Calculated results with some random noise added

Compound; Space group; Case; Functional; Remark; Result
C; Fd-3m; B on the C sublattice in the first coordination shell of an empty C lattice site; approximate HSE06; -; stabilization energy of the pair in B_C(-1) + v_C(-1) → B_C–v_C(-2) -0.94 eV
wurtzite GaN; P63mc; vacancy on the N sublattice and a single Cd atom replacing Ga side by side; approximate HSE06; -; +2/0 level, VBM-referenced 0.91 eV
SiC; P63mc; migration of interstitial germanium, 4H, charge +2; approximate r2SCAN; -; activation energy for migration (within the (0 0 1) plane) 1.86 eV
polar orthorhombic HfO2; Pca21; Sr substituting for Hf immediately neighbouring substitutional Ta on the Hf site; approximate HSE06; some electrons of Sr_Hf–Ta_Hf(-4) may be the host's own; binding energy of the -4 complex -0.2 eV